Properties predicted by machine learning for real and hypothetical materials

ML-HSE predicts that rhombohedral Ga₃O₇As (R3m, #160) has an electronic permittivity of 3.27. ML-r2SCAN+U and HSE06 gives orthorhombic FeBa₂F₆ (Cmce, #64) an electronic permittivity of 2.42.